Estimated by a model fitted to DFT

With ML-r2SCAN+rVV10, we obtain for a hexagonal TlInS2(0001)/tetragonal CuGaSe2(101) stack an interfacial work of separation of 0.34 J m-2.
Calculations on a hexagonal Tc(0001)/tetragonal Nb5Si3(110) stack with ML-r2SCAN+rVV10 yield an interfacial work of separation of 4.52 J m-2.
With ML-r2SCAN+rVV10, we obtain for a tetragonal NbRu(101)/rhombohedral PdCoO2(01-12) stack an interfacial work of separation of 3.55 J m-2.
With ML-r2SCAN+rVV10, we obtain for the Li3PO4(010)–K(110) interface (remark: this method failed a lab check: a work of adhesion's change between two substrates) an interfacial work of separation of 0.37 J m-2.